Surrogate-model predictions for possibly hypothetical materials (not simulated directly)

tetragonal SnO₂(100) contacted by fcc Au(100), lattice match 2 by ML-r2SCAN+rVV10 with HSE06 band edges (remark: this method failed a lab check) -> n-type SBH -0.3 eV
Pnma NiGe(001) on C2/c CaGa4O7(100) by ML-r2SCAN+rVV10 with HSE06 band edges (remark: this method failed a lab check) -> n-type SBH 1.3 eV
P63/mmc C(0001) on Fm-3m Na2Te(110) by ML-r2SCAN+rVV10 with HSE06 band edges (remark: this method failed a lab check) -> n-type SBH 2.0 eV
hexagonal BeO(112̄0) contacted by hexagonal Cr₂AlC(0001) by ML-r2SCAN+rVV10 with HSE06 band edges (remark: this method failed a lab check) -> n-type SBH 4.6 eV
Pm-3m HoMg(110) on I41/amd ScVO4(101) by ML-r2SCAN+rVV10 with HSE06 band edges (remark: this method failed a lab check; 4f levels left out) -> n-type SBH 0.2 eV
Im-3m V(110) on P-3m1 MgBr2(0001) by ML-r2SCAN+rVV10 with HSE06 band edges (remark: this method failed a lab check) -> n-type SBH 0.9 eV
orthorhombic Tl₂BeF₄(100) contacted by hexagonal TaB₂(101̄1) by ML-r2SCAN+rVV10 with HSE06 band edges (remark: this method failed a lab check) -> n-type SBH 2.0 eV
orthorhombic Zn₂SnO₄(001) [spinel (100)] contacted by orthorhombic NiGe(101) by ML-r2SCAN+rVV10 with HSE06 band edges (remark: this method failed a lab check) -> n-type SBH 0.3 eV